Estimated by a model fitted to DFT

| Compound | Symmetry | System | Theory | Result |
|---|---|---|---|---|
| monoclinic HfO2 | P21/c | Nb on Hf's site next to interstitial Hf | ML-estimated HSE06 | stabilization energy of the pair in Nb_Hf(-1) + Hf_i(-2) → Nb_Hf–Hf_i(-3) 0.93 eV |
| SiC | - | -1 state of Zr_Si with a neighbouring V_Si, 3C | ML-predicted r2SCAN | rate-limiting migration barrier 4.11 eV |
| β-Ga2O3 | - | vacancy of Ga next to interstitial Li | estimated HSE06 | energy lowering upon pairing, v_Ga(0) + Li_i(+1) → v_Ga–Li_i(+1) 1.5 eV |
| h-BN | - | interstitial F with substitutional Sr on the B site as its nearest neighbour | surrogate HSE06 | binding energy at E_F = the valence band's top 1.62 eV |